At the ML-r2SCAN+rVV10 with HSE06 band edges level, the cubic CdSe(110)/cubic CdTe(110) interface, fit 2 shows a valence offset (film less substrate) of -0.52 eV.